Estimates, from a fitted model

For each compound: ML-estimated band gap [eV]; ML-estimated shear modulus [GPa]
Rb2W2.1Mo0.9Se3O16 = 3.3 23.3
PdSeO = 1.1 23.0
Dy6Cr4Fe2S3O14 = 1.4 70
Zr0.9Hf0.1SnTe4 = 0.36 17.4
SiHg2O4 = 3.3 25.8
GeB6N = 2.5 156
RuSi0.8Ge0.2 = 0.26 98
Ba1.93Ca0.07NiWO6 = 3.2 77
Sr(AuS)2 = 2.4 14.2
NaEu0.98Mg0.02Cl3 = 3.3 12.7
SrScCuSe3 = 1.7 30.0
YN0.85P0.15 = 1.5 107
CsSb3Bi2S8 = 1.4 15.4
HfS1.79Te0.21 = 1.1 25.6
Ba2PdO4 = 1.3 40.5
Sr5Sn2Sb6 = 0.31 21.6